Approximate values from a learned model for real and hypothetical materials

[ML-r2SCAN] orthorhombic Sr7Sc9Cu7S24 (No. 63): static dielectric constant κ = 19.6
[ML-r2SCAN] trigonal Zr2N2O (No. 164): static dielectric constant κ = 35.1
[ML-r2SCAN+rVV10] CdGeP2 (I-42d): static dielectric constant κ = 13.0
[ML-r2SCAN] Be2Ge2As3P (C2): static dielectric constant κ = 11.9